Approximate values from a learned model for possibly hypothetical materials (not simulated directly):

Li$_{2}$Te·2H$_{2}$O (Cmmm, #65)
functional: ML-r2SCAN
static dielectric constant ε$_{0}$: 7.4

YZn/Ga$_{2}$AsP (001) interface
functional: ML-r2SCAN
interface energy E$_{int}$: -1.46 J/m^2

Ni$_{20}$Fe$_{3}$As$_{6}$ (Fm-3m, #225)
functional: ML-r2SCAN
shear modulus of elasticity: 53 GPa

Ag$_{5}$Tl$_{3}$Hf$_{3}$K$_{2}$Po$_{2}$S$_{15}$ (P-1, #2)
functional: ML-r2SCAN
isotopically pure average lattice thermal conductivity at 300 K (r2SCAN, BTE): 0.41 W/m·K

ZnPt$_{2}$Sc$_{2}$ (Immm, #71)
functional: ML-r2SCAN
Drude plasma frequency: 4.39 eV

Cu2RuO5 (I4mm)
functional: ML-r2SCAN+U
enthalpy of formation: -0.75 eV per atom

Sn2GeO4 (Pc)
functional: ML-HSE06 with spin-orbit coupling where it matters, over all directions
CBM effective mass: 0.68 m_0

Mg(0001) on Al-ended Ti2AlC(0001) (211 MAX structure)
functional: ML-r2SCAN+rVV10
remark: this method failed a lab check
interfacial cleavage energy: 1.66 J/m^2

a-(SrO)$_{0.65}$(SiO$_{2}$)$_{0.35}$
functional: ML-HSE06
remark: a learned potential made the glass
estimated gap with tail states: 4.86 eV

BaSi$_{7}$N$_{10}$ (Pc, #7), carbon dopant on a nitrogen site
functional: ML-r2SCAN with HSE06 band edges
remark: further charges may be stable
ε(+/0) − E$_{v}$: 0.83 eV

junction between AlAs$_{1-x}$Sb$_{x}$ (x = 0.0625) and Al$_{0.4375}$Ga$_{0.5625}$As$_{0.5625}$P$_{0.4375}$, coherently strained to (001)-oriented GaAs
functional: ML-HSE06 + SOC
remark: this method failed a lab check
conduction-band offset (Al$_{0.4375}$Ga$_{0.5625}$As$_{0.5625}$P$_{0.4375}$ minus AlAs$_{0.9375}$Sb$_{0.0625}$): 0.11 eV

HfScCu$_{2}$Si$_{3}$B$_{3}$Rh$_{2}$ (Cmcm, #63)
functional: ML-r2SCAN
Drude plasma frequency: 3.21 eV